These calculated values have been blurred a little, so none is exact

HfZrO4 (space group Pc), Al_Hf-F_O complex, an ordered alloy by approximate HSE06 → binding energy (positive if they attract) (Al_Hf(-1) + F_O(0) → Al_Hf–F_O(-1)) 0.58 eV
3C-SiC (space group F-43m), N_C-V_Si pair by approximate HSE06 (remark: v_Si can rearrange into a lower defect) → complex binding energy, N_C(+1) + v_Si(-1) + e⁻ → N_C–v_Si(-1) 2.17 eV
cubic BN, C on the B sublattice with S at a site normally held by N as its nearest neighbour by approximate HSE06 (remark: C_B–S_N can rearrange into a lower defect) → +2/+1 level relative to the VBM 4.47 eV
monoclinic HfO2 (space group P21/c), Mg_Hf-Mg_Hf complex by approximate HSE06 (remark: Mg_Hf–Mg_Hf(-4) may not be converged) → binding energy associated with Mg_Hf(-2) + Mg_Hf(-2) → Mg_Hf–Mg_Hf(-4) -0.67 eV
alpha-Al2O3, complex of the Ca_Al substitutional defect and substitutional Zr on the Al site at nearest-neighbour separation by approximate HSE06 → E_C − ε(+2/+1) 7.86 eV
monoclinic ZrO2 (space group P21/c), vacancy on the Zr site beside Ge replacing a Zr atom by approximate HSE06 (remark: Ge_Zr–v_Zr(-4) may not be converged; v_Zr can rearrange into a lower defect) → binding energy of the complex formed via Ge_Zr(0) + v_Zr(-4) → Ge_Zr–v_Zr(-4) 0.81 eV
hexagonal GaN, Li_Ga substitutional defect adjacent to one H atom in an interstitial position by approximate HSE06 → binding energy (positive if they attract) (Fermi level at the valence band's top) 1.45 eV